## Mg2ZnAs2 in P3m1
ML-r2SCAN+rVV10 results
hole mass: 0.48 m_e